Machine-learning estimates, not calculations

| formula | theory | remark | interface separation energy [J/m²] |
|---|---|---|---|
| film of tetragonal Cu$_2$CdGeSe$_4$(001) on tetragonal PtS(101) | estimated r2SCAN+rVV10 | - | 0.5 |
| film of tetragonal Hf$_2$Ge(211) on rock-salt ThP(100) | estimated r2SCAN+rVV10 | - | 2.02 |
| P6/mmm NdGa2(10-12) on I-43m Ca4Al6O13(100) | estimated r2SCAN+rVV10 | this method failed a lab check: work of separation | 1.59 |
| P6/mmm HfB2(0001) on Pm-3m TlBr(110) | estimated r2SCAN+rVV10 | this method failed a lab check: work of separation | 1.72 |
| film of orthorhombic NiGe(101) on rhombohedral TlErS$_2$(0001) | estimated r2SCAN+rVV10 | this method failed a lab check: work of separation | 0.58 |
| film of tetragonal Co$_2$B(101) on rhombohedral ZnSnF$_6$(01$\bar{1}$2) | estimated r2SCAN+rVV10 | this method failed a lab check: work of separation | 0.75 |
| film of cubic Ir(111) on cubic Pd$_3$Sn(111) | estimated r2SCAN+rVV10 | - | 3.66 |
| film of hexagonal Co(10$\bar{1}$0) on orthorhombic Nb$_2$C(100) | estimated r2SCAN+rVV10 | - | 3.49 |
| film of WC-type ZrTe(11$\bar{2}$0) on hexagonal Sr(0001) | estimated r2SCAN+rVV10 | - | 1.24 |
| P63/mmc NiAs(10-10) on Fd-3m LuRh2(111) | estimated r2SCAN+rVV10 | - | 2.93 |
| film of rhombohedral Y$_2$C(0001) on A15 Cr$_3$Si(100) | estimated r2SCAN+rVV10 | - | 3.21 |
| film of marcasite-type CuSe$_2$(010) on hexagonal TaB$_2$(10$\bar{1}$1) | estimated r2SCAN+rVV10 | - | 1.25 |
| film of tetragonal TiGa$_3$(112) on cubic CsBr(110) | estimated r2SCAN+rVV10 | this method failed a lab check: work of separation | 0.32 |
| P21/c Bi2O3(010) on Pnnm OsSb2(010) | estimated r2SCAN+rVV10 | - | 0.29 |
| I4/mcm Zr2Si(101) on I4/mcm Fe2B(101) | estimated r2SCAN+rVV10 | - | 3.6 |
| film of orthorhombic Ni$_2$Ge(100) on FeB-type ZrGe(001) | estimated r2SCAN+rVV10 | - | 3.09 |
| film of CsCl-type HoHg(100) on cubic CdF$_2$(110) | estimated r2SCAN+rVV10 | this method failed a lab check: work of separation | 3.6 |
| P6/mmm La10Si8O3(10-10) on P63/mmc Ti2InN(0001) | estimated r2SCAN+rVV10 | - | 2.77 |
| P63/mmc Zr2InN(0001) on Cmcm Ta3N5(110) | estimated r2SCAN+rVV10 | this method failed a lab check: work of separation | 3.62 |
| film of ferroelectric orthorhombic ZrO$_2$(100) on rhombohedral MgPdF$_6$(01$\bar{1}$2) | estimated r2SCAN+rVV10 | - | 1.24 |
| film of orthorhombic Cu$_3$Sn(001) on orthorhombic CrB(111) | estimated r2SCAN+rVV10 | - | 2.21 |
| Pnma NdGaO3(110) on Fm-3m PbF2(111) | estimated r2SCAN+rVV10 | - | 1.11 |
| film of tetragonal TiGa$_3$(112) on L12 VRh$_3$(100) | estimated r2SCAN+rVV10 | - | 4.61 |
| P-3m1 TiSe2(0001) on P63/mmc WSe2(0001) | estimated r2SCAN+rVV10 | this method failed a lab check: work of separation | 0.34 |